| compound | space group | method | result |
|---|---|---|---|
| V<sub>4</sub>AuBi | P2<sub>1</sub>/c, monoclinic | ML-DFT (r2SCAN) | imaginary part of the dielectric constant due to interband transitions at 1 eV 33.3 |
| La<sub>2</sub>CuSi<sub>3</sub> | Fmmm, orthorhombic | ML-DFT (r2SCAN) | elastic tensor component C<sub>11</sub> 192 GPa |
| AcSeF | P6<sub>3</sub>/mmc, hexagonal | ML-DFT (r2SCAN) | average phonon wavenumber 157 1/cm |
| Zn<sub>3</sub>(BO<sub>3</sub>)(AsO<sub>4</sub>) | P-1, triclinic | ML-DFT (r2SCAN) | electron polaron effective mass 0.61 m0 |